ML estimates for known or invented materials

At the ML-DFT-r2SCAN level, CdPb on HfO2 (remark: a learned potential made the glass) shows an unrelaxed work of separation of 0.3 J m-2.